| formula | functional | interface energy [J/m²] |
|---|---|---|
| YRh₅ deposited on β-Ga₂O₃ (100) | ML-DFT (r2SCAN) | -0.6 |
| Hf₅Sn₃ deposited on c-BN (110) | ML-DFT (r2SCAN) | 2.7 |
| ZrNi2Ga on AlN(10-10) | ML-DFT (r2SCAN) | 1.6 |
| NbN deposited on CdTe (001) | ML-DFT (r2SCAN) | 0.3 |
| YIn deposited on GaN (101̄0) | ML-DFT (r2SCAN) | -0.1 |
| Ca₅Si₃ deposited on 4H-SiC (0001̄) | ML-DFT (r2SCAN) | 1.6 |
| VPd₃ deposited on AlGaAs₂ (001) | ML-DFT (r2SCAN) | 0.3 |
| Nb₃Te deposited on GaAs (001) | ML-DFT (r2SCAN) | 0.5 |
| Ta₂Co deposited on GaN (0001) | ML-DFT (r2SCAN) | 0.9 |
| AuGa2 on β-Ga2O3(001) | ML-DFT (r2SCAN) | 1.1 |
| Ti₃Ir deposited on Si (001), with interfacial Ca | ML-DFT (r2SCAN) | 0.1 |
| ZrB₁₂ deposited on β-Ga₂O₃ (100) | ML-DFT (r2SCAN) | 0.0 |
| TaS₂ deposited on CdSe (0001) | ML-DFT (r2SCAN) | 0.4 |
| HfPd3 on GaAs(001) | ML-DFT (r2SCAN) | 1.2 |
| Pt₃In deposited on AlGaSb₂ (001) | ML-DFT (r2SCAN) | -0.5 |
| Cr₃Ga deposited on InAlAs₂ (001) | ML-DFT (r2SCAN) | 1.6 |
| Y5Si3 on In2AsP(001) | ML-DFT (r2SCAN) | -1.3 |
| ScNi on BP(110) | ML-DFT (r2SCAN) | 0.0 |
| W₅Si₃ deposited on ZnO (0001) | ML-DFT (r2SCAN) | 0.6 |
| HfRu deposited on Si (111), with interfacial Be | ML-DFT (r2SCAN) | 0.9 |
| HfRh₃ deposited on InP (001) | ML-DFT (r2SCAN) | -0.2 |
| ScAg deposited on CdSe (0001) | ML-DFT (r2SCAN) | -1.4 |
| Tb on InAlAs2(110) | ML-DFT (r2SCAN) | -3.0 |
| LuSi deposited on c-BN (110) | ML-DFT (r2SCAN) | 2.8 |